This document contains no calculations or measurements, only machine-learned estimates of what each named method would give. Some random noise has been added.

For Ni (001) on rutile-type TiO2 (110) with aluminum at a dose of 1.2e15 cm^-2 between them (remark: this method failed a lab check: a work of adhesion's change between two substrates), the interfacial work of separation at the ML-estimated r2SCAN+rVV10 level of theory is about 2.5 J/m².
Question: For NiAl (110) deposited over 5.6 atoms of zirconium per square nanometre on Al-terminated Ti2AlC (0001) (remark: this method has passed no lab check, and failed one on pairs that react), what is the relaxed work of separation in ML-estimated r2SCAN+rVV10? Answer: 2.62 J/m².
At the ML-estimated DFT (r2SCAN) level, the segregation energy (negative when the best interface site is more stable than a site inside the semiconductor) for substitutional beryllium on the Ge site at the NiSi2/Ge (001) interface (remark: an idealized interface) is -1.22 eV.
Within ML-estimated DFT (r2SCAN), the segregation energy per dopant atom for a single sulfur interstitial located at the SiGe (110)/GdSi boundary (remark: an idealized interface) comes to -6.7 eV.
ML-estimated DFT (r2SCAN) predicts the dopant segregation energy (best interface site relative to the semiconductor interior, negative if the interface is preferred) for tungsten at an interstitial site placed at the Pb-on-SiGe (110) interface (remark: an idealized interface) to be about -0.35 eV.
